Al6V15Zn7W9 [R-3m, #166], V–Zn exchange defect, charge: 0 by ML-r2SCAN => antisite pair formation energy (nearby sites) 0.22 eV
Pd(001)/Mg2SiO4(100) (olivine structure) interface by ML-r2SCAN+rVV10 with HSE06 band edges => E_c − E_F at the interface 3.99 eV
RbSn2(PO4)3 [R-3, #148], Al substitutional on Sn (Al_Sn) by ML-HSE06 (remark: further charges may be stable) => (0/-) thermodynamic transition level above the valence band edge 0.95 eV
CaTi3Ge4Pd9Pt3 [P4/nmm, #129] by ML-r2SCAN => ΔH_f -0.69 eV atom⁻¹
Pnma LaScO3(100) on C2/c LuNbO4(110) by ML-r2SCAN+rVV10 (remark: this method failed a lab check) => separation work 1.62 J/m^2
Li2Ti2Cr9Co3 [P4/mmm] by ML-r2SCAN => estimated band gap E_g 0.00 eV
Sc3Pd [P63/mmc], (11-20) surface by ML-r2SCAN => work function Φ 3.15 eV
Ca3Zn3(TeO6)(PO4)2 [P21/m, #11] by ML-r2SCAN (remark: without LO-TO splitting) => highest phonon wavenumber at q = 0 (without LO–TO splitting) 1104 1/cm
KNaCaNbAs3 [Pnma, #62] by ML-r2SCAN => hole effective mass 0.92 m₀
SrZn4CuPt2Au4 [P1, #1] by ML-r2SCAN => estimated band gap E_g 0.00 eV
Mg11Zn4Te3O24 [P-4m2, #115] by ML-r2SCAN => bulk modulus B_0 148 GPa
GeO2 [Pa-3], (111) surface by ML-r2SCAN => ionization potential 8.18 eV
SnCo on ZrO2 by ML-r2SCAN (remark: a learned potential made the glass; this method failed a lab check) => effective work function of the metal on the dielectric 4.33 eV
stack of two Zr3S2 monolayers by ML-r2SCAN+rVV10 (remark: this method failed a lab check) => interfacial work of separation 0.439 J/m^2
MgPdMoO6 [P42nm, #102] by ML-r2SCAN => ΔH_f -1.70 eV atom⁻¹
Ru3Rh3S [Fd-3m], (311) surface by ML-r2SCAN => surface energy per unit area 1.97 J/m^2